Estimates, from a fitted model

For each compound: ML-estimated a lattice parameter [Å]; ML-estimated melting point [K]; ML-estimated highest zone-center phonon frequency [THz]; ML-estimated mean atomic volume [Å³]
Ta6CsI11 (P6322): 9.93 1083 6.03 35.2
IrMgLa (P-62m): 8.09 1369 7.64 22.4
Nd3SnBr (Pm-3m): 6.34 1584 4.96 29.9
Sn13Ni4Sm3 (Pm-3n): 7.59 1118 6.32 22.1
Mn4Nd8Sr5O21 (I4/m): 8.19 2092 19.0 14.59
PrH4N2 (I41/amd): 7.15 850 101 10.27
CoKSe2 (P-3m1): 4.037 1095 8.34 23.7
Ta0.95Nb0.05Mo (Im-3m): 3.124 2880 7.43 16.65
NbMo3Te8 (P-6m2): 3.606 1442 8.67 25.2
GeRuO4 (I41/a): 5.676 1434 23.7 9.92
Cd2Sc2Ba3S2O5 (I4/mmm): 4.171 1762 17.2 18.22
RbC8Br3N6 (Pm-3m): 8.84 415 68.6 20.1
Mg2Rh5AlSi2 (P4/mbm): 7.28 1872 13.1 13.67
Cu0.75Na0.2In0.75Pb0.25Te2 (I-42d): 7.86 911 5.98 29.9
Sc3AgAs2Te2 (P-4m2): 4.616 1523 8.24 23.9
TaLaTe4 (Fm-3m): 7.58 1540 5.97 30.8
Co4Mn4Sc (I41/acd): 7.58 1456 9.77 13.01
FeLaLiC6N6 (P-31c): 7.81 793 62.8 16.21
Co0.49Ni2.51Sn2S2 (R-3m): 5.946 1068 10.6 15.95
CeCu2Si1.7Ge0.3 (I4/mmm): 4.142 1619 12.1 16.77
Ca0.07Sr0.93Ti0.5Zr0.5O3 (Pm-3m): 4.536 2466 23.1 12.85
Si2F6Se (P43212): 7.15 448 26.9 17.27
CuZn2B (Fm-3m): 4.559 1020 16.7 11.81
TmGePt (P63mc): 5.476 1929 6.75 18.69